{"formula": "Bi4Co5In", "sg": "P4/mmm", "xc": "ML-r2SCAN meta-GGA", "elastic constant (C12) [GPa]": 47}
{"formula": "K2BeSiS4", "sg": "C2, #5", "xc": "ML-r2SCAN meta-GGA", "vibrational free energy (600 K) [meV/atom]": -113}
{"formula": "Sc4Pd2Ir", "sg": "R-3m, #166", "xc": "ML-r2SCAN meta-GGA", "highest plasma frequency [eV]": 3.69}
{"formula": "PdSn4", "sg": "Pmna, #53", "xc": "ML-r2SCAN+rVV10", "elastic constant (C66) [GPa]": 29.4}
{"formula": "Y2MnNi2", "sg": "P4/mbm, #127", "xc": "ML-r2SCAN meta-GGA", "net moment [μB/atom]": 0.001}
{"formula": "ordered Fr2Mg1.5Hg1.5Ag4F13", "sg": "C2/m, #12", "xc": "ML-r2SCAN meta-GGA", "gap slope with pressure [meV/GPa]": 2}
{"formula": "Co2Rh2IrPt2", "sg": "C2/m, #12", "xc": "ML-r2SCAN meta-GGA", "spin polarisation of current [%]": -3}
{"formula": "InPt2", "sg": "Fd-3m, #227", "xc": "ML-DFT (PBEsol)", "volume [Å³/atom]": 17.5}
{"formula": "Mn4CoRhSi2", "sg": "P-4m2, #115", "xc": "ML-r2SCAN meta-GGA", "least unscreened plasma energy over polarisations [eV]": 2.57}
{"formula": "MgRe2Ru9", "sg": "R-3m", "xc": "ML-r2SCAN meta-GGA", "states at the Fermi level [per eV per atom]": 0.97}
{"formula": "LaHfNbN3", "sg": "P2_1/m, #11", "xc": "ML-r2SCAN meta-GGA", "interband ε2 (0.75 eV)": 16.9}
{"formula": "Ta(110)/PbF2(111) (fluorite type)", "xc": "ML-r2SCAN+rVV10", "spacing [Å]": 1.74}
{"formula": "BiAuO3", "sg": "R-3, #148", "xc": "ML-r2SCAN shifted to the HSE06 gap", "predicted onset above band gap [eV]": 0.226}
{"formula": "Th4NpS10", "sg": "I4/m, #87", "xc": "ML-r2SCAN meta-GGA", "vibrational free energy (1000 K) [meV/atom]": -379}
{"formula": "Al6Ga11Ge2Ir", "sg": "R-3, #148", "xc": "ML-r2SCAN meta-GGA", "spin polarisation of current [%]": 10}
{"formula": "Ba4InRuO8", "sg": "Cmmm, #65", "xc": "ML-r2SCAN+U and HSE06", "highest polar longitudinal frequency [cm-1]": 689}
{"formula": "Ba2TmGaSe5", "sg": "Cmc2_1, #36", "xc": "ML-r2SCAN+rVV10", "remark": "4f levels left out", "predicted gap slope with log volume [eV]": 1.03}
{"formula": "Ba3Pd4In2", "sg": "C2/m", "xc": "ML-r2SCAN meta-GGA", "elastic constant (C44) [GPa]": 18.8}
{"formula": "SnZr3O4F6", "sg": "Fm-3m, #225", "case": "at 300 K", "xc": "ML-r2SCAN meta-GGA", "four phonon percent of heat carrying phonons scattering": 9.8}
{"formula": "Rh2Ir", "sg": "P-3m1, #164", "xc": "ML-r2SCAN meta-GGA", "reflectance (550 nm) [%]": 80.4}
{"formula": "RbHSeO4 (rubidium hydrogen selenate)", "sg": "Pc, #7", "xc": "ML-r2SCAN meta-GGA", "density [g/cm³]": 3.33}
{"formula": "NiV2O6 (nickel(II) metavanadate)", "sg": "Pbcn, #60", "xc": "ML-r2SCAN shifted to the HSE06 gap", "efficiency of an ideal solar cell 0.5 μm thick by direct absorption [%]": 4.1}
{"formula": "Zn3Ta2O7", "sg": "Cmc2_1, #36", "xc": "ML-r2SCAN+U and HSE06", "largest shear thickness coupling k2 [%]": 5.5}
{"formula": "MgGeNb2Sb2", "sg": "I-42d, #122", "case": "at 300 K", "xc": "ML-r2SCAN meta-GGA", "lattice thermal conductivity [W/(m K)]": 9.6}